A fitted model's guesses for real and hypothetical materials:

ML-DFT (r2SCAN) predicts that a film of Au₃Zn on GaN (0001) has an interfacial energy of 1.05 J m⁻².
an ML model of the study of adsorption in HSE06+D4 (starting from r2SCAN's structures) predicts that Zr₁₁Te₁₀S₃(011) (Cmcm) has an energy of adsorption of H₂O from the D4-corrected HSE06 hybrid functional of -1.21 eV.
ML-DFT-PBEsol gives Sr2Sc7Hf2In3C3O2 (P4mm) a bulk modulus K of 81 GPa.
ML-hybrid DFT (HSE06) gives the nickel manganese nitride Ni₂MnN (P6/mmm) a predicted bandgap of 0.00 eV.
ML-DFT (r2SCAN) predicts that a film of Pd₅B₂ on CdS (000-1) has an interfacial energy of 0.83 J m⁻².
ML-DFT (r2SCAN) predicts that La2PuN3 (P-3m1) has an E_f of -1.54 eV atom⁻¹.
ML-DFT (r2SCAN) predicts that MgTa on amorphous HfO2 with 4.5 O/nm² between them (remark: a learned potential made the glass) has an unrelaxed W_ad of 3.08 J m⁻².
ML-HSE06 + SOC predicts that Hg0.625Mg0.375Te/Zn0.1875Cd0.0625Mg0.75Te on CdTe(110) (remark: this method failed a lab check) has a valence band offset ΔE_v (positive if lower in Zn₀.₁₈₇₅Cd₀.₀₆₂₅Mg₀.₇₅Te) of 0.54 eV.
ML-r2SCAN with HSE06 band edges gives Li_Sr in strontium scandium phosphide Sr₃Sc₂P₄ (Pnma) (remark: further charges may be stable) a (0/-) CTL above the VBM of 0.20 eV.
ML-r2SCAN with HSE06 band edges gives Cu_Ge in Pb₃GeO₅ (P2₁) (in the growth that favours it most) (remark: further charges may be stable) a formation energy (E_F = E_g/2) of 1.09 eV.
ML-hybrid DFT (HSE06) predicts that CuGe₂O₂(ReO₄)₂ (P2₁/c) has a predicted bandgap of 0.46 eV.
ML-r2SCAN with hybrid band edges predicts that a-Ta₀.₇Sc₀.₃O₂.₂ deposited on GaN (remark: a learned potential made the glass; this method failed a lab check) has a conduction-edge offset (Ta₀.₇Sc₀.₃O₂.₂ relative to GaN) of 1.51 eV.